Values estimated by a neural network for known or invented materials (not simulated directly):

1. Ta6InSb (Pm-3), (100) surface: ML-r2SCAN+rVV10 work function φ 4.18 eV